Surrogate-model predictions

| formula | theory | remark | work of separation [J m-2] |
|---|---|---|---|
| Bi(0001) in contact with LaGaO3(100) | ML-predicted r²SCAN+rVV10 | this method failed a lab check: a work of adhesion's change between two substrates | 0.5 |
| Ba2OTe(001) (P4/nmm) covered by TaB(010) (Cmcm) | ML-predicted r²SCAN+rVV10 | this method failed a lab check: work of separation | 1.3 |
| Fm-3m ZrC(100) on Fm-3m Co(111) | ML-predicted r²SCAN+rVV10 | - | 3 |
| BeS(111)A (F-43m) covered by InGaO3(0001) (P63/mmc) | ML-predicted r²SCAN+rVV10 | - | 2.3 |
| SrTa2O6(100) (Pnma) covered by WS2(0001) (P63/mmc) | ML-predicted r²SCAN+rVV10 | - | 0.3 |
| KBr(110) (Fm-3m) covered by HfW2(111) (Fd-3m) | ML-predicted r²SCAN+rVV10 | this method failed a lab check: work of separation | 0.7 |
| Pm-3m YbIn(111) on R-3c Ti2O3(11-20) | ML-predicted r²SCAN+rVV10 | - | 1.7 |
| TaRu(110) (P4/mmm) covered by Ni(100) (Fm-3m) | ML-predicted r²SCAN+rVV10 | - | 5.1 |
| Pm-3m AuZn(110) on Pm-3m FeRh(111) | ML-predicted r²SCAN+rVV10 | - | 2.8 |
| TiN(001) in contact with HfSi2(111) | ML-predicted r²SCAN+rVV10 | this method has passed no lab check, and failed one on pairs that react | 1.6 |
| ZrS2(0001) (P-3m1) covered by PbTe(100) (Fm-3m) | ML-predicted r²SCAN+rVV10 | - | 0.4 |
| PbTiO3(100) (P4mm) covered by RbBr(110) (Fm-3m) | ML-predicted r²SCAN+rVV10 | - | 0.5 |